Output of a DFT surrogate for known or invented materials

HfGa2Sb (hafnium gallium antimonide) in I4/mmm by ML-DFT (r2SCAN) => formation energy -0.2 eV atom⁻¹
rubidium chlorate in P4_332 by ML-r2SCAN+rVV10 => formation energy -0.8 eV atom⁻¹
C12H12Br2BeN2 in C2/c by ML-r2SCAN+rVV10 => formation energy -0.1 eV atom⁻¹
Sc-Ti-Mn compound ScTi2Mn in P4/mmm by ML-DFT (r2SCAN) => formation energy 0.0 eV atom⁻¹
Cd7InAg4B7C in P-62m by ML-r2SCAN+rVV10 => formation energy 0.0 eV atom⁻¹
Cs2Ba4Pt2Au21 in I4/mmm by ML-DFT (r2SCAN) => formation energy -0.4 eV atom⁻¹
Nb-W-Mo compound NbW2Mo in Fm-3m by ML-DFT (r2SCAN) => formation energy -0.1 eV atom⁻¹
La2Ni4GaGe3 (lanthanum nickel gallium germanide) in P-4m2 by ML-DFT (r2SCAN) => formation energy -0.7 eV atom⁻¹
Ni2SrF6 (nickel strontium fluoride) in P4_2/mnm by ML-r2SCAN+U => formation energy -2.9 eV atom⁻¹
Zn5Al2S8 (zinc aluminum sulfide) in C2 by ML-DFT (r2SCAN) => formation energy -1.0 eV atom⁻¹
S2MgGa in F-43m by ML-DFT (r2SCAN) => formation energy -1.0 eV atom⁻¹
C5H5CuIN3O in C2/c by ML-r2SCAN+rVV10 => formation energy -0.1 eV atom⁻¹
ordered Hg0.2Zn0.8Pt in P4/mmm by ML-DFT (r2SCAN) => formation energy -0.5 eV atom⁻¹
P5O12 in C2 by ML-r2SCAN+U => formation energy -2.1 eV atom⁻¹
Zn30PbSe21S11 in I4/mmm by ML-DFT (r2SCAN) => formation energy -0.8 eV atom⁻¹
Y4MgSe7 in Cm by ML-r2SCAN+rVV10 => formation energy -2.1 eV atom⁻¹
Y8Si7CO28 in Cm by ML-DFT (r2SCAN) => formation energy -3.4 eV atom⁻¹
Mn2NiSi (manganese nickel silicide) in F-43m by ML-DFT (r2SCAN) => formation energy -0.3 eV atom⁻¹
Mn9(PO4)8 in P-1 by ML-r2SCAN+U => formation energy -2.3 eV atom⁻¹
Cs-Hg-Zn compound CsHgZn in P6_3/mmc by ML-r2SCAN+rVV10 => formation energy -0.1 eV atom⁻¹
Sn(OH)Br in P2_1/c by ML-r2SCAN+rVV10 => formation energy -1.1 eV atom⁻¹
Na3PbTa2(CN2)6 in P-31m by ML-DFT (r2SCAN) => formation energy -0.3 eV atom⁻¹
BaNi(SO4)2 in P-1 by ML-r2SCAN+U => formation energy -2.0 eV atom⁻¹
YScO (yttrium scandium oxide) in P4/nmm by ML-r2SCAN+rVV10 => formation energy -2.2 eV atom⁻¹